Estimates, from a fitted model

# ML-estimated refractive index n; ML-estimated Young's modulus [gigapascals]; ML-estimated room-temperature thermal conductivity [W/(m K)]
Cs3FeC6N6 1.60 29.3 1.4